Neural-network predictions for possibly hypothetical materials

[ML-r2SCAN with hybrid band edges] amorphous Er0.6Ga0.4O1.5 on Ge (remark: a learned potential made the glass; this method failed a lab check; 4f levels left out): electron barrier height = 1.93 eV
[ML-r2SCAN meta-GGA] Li12UP6 (space group R-3): predicted band gap Eg = 0.95 eV
[ML-r2SCAN+rVV10] GeZrF6 (space group No. 163): predicted band gap Eg = 4.96 eV
[ML-DD-RSH-CAM] Lu4In2O9 (space group No. 165), vacant O site (remark: further charges may be stable): donor level (+/0) above Ev = 4.12 eV
[ML-r2SCAN meta-GGA] a-Se-As-Ge (28 at.% As and 13 at.% Ge, balance Se) (remark: a learned potential made the glass): ε(0) = 9.7
[ML-r2SCAN meta-GGA] InAlMgO4 (space group Pc): predicted band gap Eg = 3.13 eV
[ML-r2SCAN+rVV10] Pt3Sn(111)/monolayer ZrSe3: work of separation without relaxation = 1.42 J m⁻²
[ML-HSE06 hybrid DFT] Ca2MnIrO6 (space group No. 12): predicted band gap Eg = 0.63 eV
[ML-r2SCAN meta-GGA] MnGeSeO6 (space group No. 174), neutral vacant O site, oxygen-rich environment: E_f = 1.82 eV
[ML-r2SCAN meta-GGA] YMn6Ge6 (space group No. 191): predicted band gap Eg = 0.00 eV
[ML-r2SCAN meta-GGA] YTa8Ag2Au2 (space group No. 143): bulk modulus K = 159 GPa
[an ML model of a dielectric-dependent hybrid+SOC] interface of β-Al0.5In0.25Ga1.25O3 with β-(Al0.625Ga0.375)2O3, pseudomorphic on β-Al0.75Ga1.25O3(010) (remark: this method failed a lab check): ΔEv (β-Al0.5In0.25Ga1.25O3 relative to β-Al1.25Ga0.75O3) = 0.21 eV
[ML-r2SCAN meta-GGA] Zr3Ta3Cr30N28 (space group No. 189): predicted band gap Eg = 0.00 eV
[ML-r2SCAN meta-GGA] Na4BeFeSi4O12Cl (space group No. 82): CBM effective mass = 42 m_0
[ML-r2SCAN+rVV10 with HSE06 band edges] Ac4In2Se9 (space group No. 71), Mg at the In position (remark: further charges may be stable): acceptor ionization energy (0/-) = 0.26 eV
[ML-r2SCAN meta-GGA] Y5As4S (space group No. 71): electrical resistivity at 300 K = 19.6 uOhm cm